Surrogate-model predictions

1. Cs2HgO2(001) [I4/mmm]/FeAs2(101) [Pnnm] junction: estimated r2SCAN+rVV10 ideal work of separation 0.39 J/m²
2. Ge(110) [Fd-3m]/CuGaSe2(101) [I-42d] junction: estimated r2SCAN+rVV10 ideal work of separation 1.11 J/m²
3. Nb4O5(100) [P4_2/nmc]/In(110) [I4/mmm] junction: estimated r2SCAN+rVV10 ideal work of separation 2.04 J/m²
4. BaAg5(11-21) [P6/mmm]/TiAl3(101) [I4/mmm] junction: estimated r2SCAN+rVV10 ideal work of separation 2.16 J/m²